Q: What does an ML model of the study of adsorption in HSE06+D4 (starting from r²SCAN's structures) give for a (100)-oriented Y2Cr3O12 surface [Pba2]?
A: The adsorption energy of H by HSE06+D4 is -1.0 eV.

Q: What does ML-RPBE give for the (0001) surface of LaZr2Ti2N4 [P-3m1]?
A: The adsorption energy of S by RPBE is -2.8 eV.

Task: estimate the ML-DFT-r2SCAN result for a (101)-oriented La4Sb2AsP surface [P2/m].
Answer: adsorption energy of F by r2SCAN -1.8 eV

Q: What does an ML model of the study of adsorption in HSE06+D4 (starting from r²SCAN+rVV10's structures) give for a (102)-oriented NbSi2 surface [Pnma]?
A: The adsorption energy of S by HSE06+D4 is -1.9 eV.

Task: estimate the ML-DFT-r2SCAN result for the (221) surface of LaIr4Ge2 [P42/mnm].
Answer: adsorption energy of OOH by r2SCAN 2.4 eV

Q: What does ML-DFT-r2SCAN give for the (10-10) surface of RuSb [P63/mmc]?
A: The adsorption energy of H2O by r2SCAN is -0.4 eV.

Task: estimate the ML-DFT-r2SCAN result for the (001) surface of Zr2FeB [Pnma].
Answer: adsorption energy of H by r2SCAN -1.2 eV

Task: estimate the ML-RPBE result for a (301)-oriented MnGa8 surface [I4/mmm].
Answer: adsorption energy of H by RPBE 0.3 eV

Task: estimate the ML model of the study of adsorption in HSE06 (starting from r²SCAN's structures) result for a (001)-oriented La2NiGaSe5 surface [Cmc21].
Answer: adsorption energy of CO by HSE06 -0.7 eV

Q: What does ML-RPBE give for the (10-1) surface of Ca3Zn3Ga [C2/m]?
A: The adsorption energy of H by RPBE is -0.3 eV.

Q: What does an ML model of the study of adsorption in HSE06 (starting from r²SCAN's structures) give for a (310)-oriented RbAgS3 surface [C2/c]?
A: The adsorption energy of H2O by HSE06 is -0.4 eV.

Q: What does ML-RPBE give for a (110)-oriented Au2B surface [Pnnm]?
A: The adsorption energy of H by RPBE is 0.1 eV.

Q: What does ML-RPBE give for a (21-30)-oriented Ca3Co5Sn13Ir2W surface [P-6m2]?
A: The adsorption energy of Cl by RPBE is -1.7 eV.

Task: estimate the ML-RPBE result for a (100)-oriented Hf5Mn4Al surface [P4/mmm].
Answer: adsorption energy of C by RPBE 0.6 eV

Q: What does an ML model of the study of adsorption in HSE06+D4 (starting from r²SCAN's structures) give for the (10-10) surface of WC [P63mc]?
A: The adsorption energy of H by HSE06+D4 is -1.5 eV.

Task: estimate the ML-RPBE result for a (12-32)-oriented CdAlITe surface [R3m].
Answer: adsorption energy of H by RPBE 0.3 eV

Task: estimate the ML model of the study of adsorption in HSE06 (starting from r²SCAN's structures) result for a (110)-oriented Ag6Co surface [Cmcm].
Answer: adsorption energy of OH by HSE06 0.3 eV

Q: What does ML-RPBE give for a (112)-oriented Ni5AuSi surface [P4/mmm]?
A: The adsorption energy of H by RPBE is -0.6 eV.

Task: estimate the ML-RPBE result for a (010)-oriented Mo3GaSb5 surface [Fdd2].
Answer: adsorption energy of CO by RPBE -1.4 eV

Q: What does ML-DFT-r2SCAN give for a (001)-oriented ZnPd7P2 surface [I4/mmm]?
A: The adsorption energy of OOH by r2SCAN is 3.5 eV.

Q: What does ML-RPBE give for the (001) surface of Mg3Cu6B32Se36S2 [P-1]?
A: The adsorption energy of CO by RPBE is -0.3 eV.

Q: What does ML-DFT-r2SCAN give for a (001)-oriented Mn21NiBi15TeS14 surface [C2/m]?
A: The adsorption energy of O by r2SCAN is 0.7 eV.

Q: What does ML-DFT-r2SCAN give for a (101)-oriented Au5Sn7 surface [I4mm]?
A: The adsorption energy of OH by r2SCAN is -0.2 eV.

Q: What does ML-RPBE give for the (001) surface of Sr4IrZn3 [Pmm2]?
A: The adsorption energy of OH by RPBE is -1.6 eV.